# ML estimates for known or invented materials

formula, theory, γ_int [J m⁻²]
Ga₂AsSb(001)/La₂Ni₃ interface, ML-r²SCAN, -1.8
4H-SiC(0001)/Ta₅B₆ interface, ML-r²SCAN, 2.4
F-terminated diamond(111)/Sr interface, ML-r²SCAN, -6.3
GaSb(001)/ScIn₃ interface, ML-r²SCAN, 0.3
BP(001)/ScIn₃ interface, ML-r²SCAN, 0.8
diamond(111)/HfIr₃ interface, ML-r²SCAN, 3.6
ZnO(0001)/FeGe interface, ML-r²SCAN, 1.6
AlGaN₂(0001)/HfSi interface, ML-r²SCAN, 0.7
c-BN(001)/ScIn₃ interface, ML-r²SCAN, 3.2
ScPd2Ga on 3C-SiC(001), ML-r²SCAN, 1.3
GaAs(110)/ZrGe interface, ML-r²SCAN, 0.5
Be5Au on GaN(0001), ML-r²SCAN, -0.7